Estimated by a model fitted to DFT

Q: What does estimated HSE06 give for In on Zn's site next to Mo on Zn's site in zinc-blende ZnSe in F-43m?
A: The complex binding energy for In_Zn^+1 + Mo_Zn^+2 → (In_Zn-Mo_Zn)^+3 (positive means attraction) is -0.6 eV.

Task: estimate the estimated HSE06 result for substitutional sodium on the hafnium site complexed with a vacant hafnium site in m-hafnium oxide.
Answer: complex binding energy for Na_Hf^-3 + Va_Hf^-2 → (Na_Hf-Va_Hf)^-5 (positive means attraction) 0.06 eV

Task: estimate the ML-estimated HSE06 result for substitutional yttrium on the silicon site complexed with an interstitial carbon atom in alpha-quartz silica in P3221.
Answer: complex binding energy for Y_Si^-1 + C_i^0 → (Y_Si-C_i)^-1 (positive means attraction) 0.95 eV

Task: estimate the surrogate HSE06 result for substitutional oxygen on the phosphorus site complexed with a vacant indium site in indium phosphide.
Answer: complex binding energy for n-type limit, E_F = E_c (positive means attraction) 1.75 eV

Q: What does surrogate HSE06 give for substitutional fluorine on the arsenic site complexed with substitutional fluorine on the arsenic site in gallium arsenide?
A: The complex binding energy for F_As^0 + F_As^+2 → (F_As-F_As)^+2 (positive means attraction) is 1.17 eV.

Q: What does surrogate HSE06 give for substitutional carbon on the zinc site complexed with substitutional tantalum on the zinc site in zinc oxide?
A: The complex binding energy for C_Zn^+2 + Ta_Zn^+1 → (C_Zn-Ta_Zn)^+3 (positive means attraction) is 0.24 eV.

Q: What does ML-HSE06 give for an interstitial hydrogen atom complexed with an interstitial nickel atom in beta-gallium oxide?
A: The complex binding energy for H_i^+1 + Ni_i^+1 → (H_i-Ni_i)^+2 (positive means attraction) is -0.33 eV.

Q: What does ML-estimated HSE06 give for substitutional magnesium on the silicon site complexed with an interstitial lithium atom in β-silicon nitride?
A: The complex binding energy for Mg_Si^-2 + Li_i^-1 → (Mg_Si-Li_i)^-3 (positive means attraction) is -0.41 eV.

Task: estimate the ML-estimated HSE06 result for substitutional niobium on the aluminum site complexed with substitutional silicon on the aluminum site in θ-alumina.
Answer: complex binding energy for Nb_Al^+1 + Si_Al^+1 → (Nb_Al-Si_Al)^+2 (positive means attraction) -0.37 eV

Task: estimate the ML-predicted HSE06 result for substitutional potassium on the zirconium site complexed with substitutional phosphorus on the zirconium site in HZO in Pc (ordered arrangement of the alloy atoms).
Answer: complex binding energy for neutral pair from neutral constituents (positive means attraction) 5.11 eV

Task: estimate the surrogate HSE06 result for substitutional antimony on the gallium site complexed with substitutional silicon on the indium site in CuAu-type GaInAs2 (ordered arrangement of the alloy atoms).
Answer: complex binding energy for p-type limit, E_F = E_v (positive means attraction) -0.55 eV

Task: estimate the ML-estimated HSE06 result for substitutional tin on the hafnium site complexed with an interstitial hydrogen atom in hafnon (hafnium silicate).
Answer: complex binding energy for Sn_Hf^0 + H_i^-1 → (Sn_Hf-H_i)^-1 (positive means attraction) 0.92 eV

Task: estimate the estimated HSE06 result for substitutional boron on the calcium site complexed with substitutional zirconium on the calcium site in α-calcium fluoride.
Answer: complex binding energy for B_Ca^0 + Zr_Ca^+1 → (B_Ca-Zr_Ca)^+1 (positive means attraction) 1.55 eV

Task: estimate the surrogate HSE06 result for substitutional manganese on the aluminum site complexed with substitutional zinc on the aluminum site in aluminum nitride.
Answer: complex binding energy for Mn_Al^-1 + Zn_Al^-1 → (Mn_Al-Zn_Al)^-2 (positive means attraction) -0.53 eV

Task: estimate the ML-predicted HSE06 result for substitutional arsenic on the oxygen site complexed with substitutional calcium on the zirconium site in monoclinic zirconia.
Answer: complex binding energy for E_F = E_v + E_g/2 (positive means attraction) 0.8 eV

Q: What does ML-HSE06 give for substitutional arsenic on the oxygen site complexed with an interstitial copper atom in ceria (CeO2)?
A: The complex binding energy for E_F = E_v + E_g/2 (positive means attraction) is 0.51 eV.

Q: What does estimated HSE06 give for oxygen on a lattice site complexed with an interstitial chromium atom in diamond (carbon)?
A: The complex binding energy for O_C^-1 + Cr_i^0 → (O_C-Cr_i)^-1 (positive means attraction) is 5.66 eV.

Task: estimate the ML-estimated HSE06 result for an interstitial copper atom complexed with an interstitial fluorine atom in bixbyite indium oxide in Ia-3.
Answer: complex binding energy for Cu_i^+1 + F_i^-1 → (Cu_i-F_i)^0 (positive means attraction) 0.74 eV

Q: What does estimated HSE06 give for Be on B's site next to Ga on B's site in h-BN in P63/mmc?
A: The complex binding energy for E_F = E_v + E_g/2 (positive means attraction) is -0.05 eV.

Task: estimate the ML-HSE06 result for Lu on Zn's site next to Sn on Ga's site in InGaZnO4 in P2/m (an ordered alloy).
Answer: complex binding energy for neutral pair from neutral constituents (positive means attraction) -0.3 eV

Q: What does estimated HSE06 give for substitutional potassium on the germanium site complexed with substitutional sulfur on the oxygen site in α-quartz germanium dioxide in P3121?
A: The complex binding energy for K_Ge^+1 + S_O^+2 → (K_Ge-S_O)^+3 (positive means attraction) is 5.12 eV.

Task: estimate the estimated HSE06 result for Lu on W's site next to interstitial Se in 2H-WSe2 in P63/mmc.
Answer: complex binding energy for neutral pair from neutral constituents (positive means attraction) 0.5 eV

Q: What does ML-HSE06 give for a tellurium divacancy in zinc telluride?
A: The complex binding energy for neutral pair from neutral constituents (positive means attraction) is 0.41 eV.

Task: estimate the estimated HSE06 result for substitutional fluorine on the oxygen site complexed with an interstitial vanadium atom in cubic yttrium oxide in Ia-3.
Answer: complex binding energy for F_O^+1 + vanadium_i^0 → (F_O-vanadium_i)^+1 (positive means attraction) 0.16 eV